1. copper magnesium oxide (CuMg4O5) in No. 87: ML-HSE06, on the structure from r²SCAN+U ion-clamped dielectric constant 3.48
2. Mg6FeO8 in Fm-3m: ML-HSE06 ion-clamped dielectric constant 3.41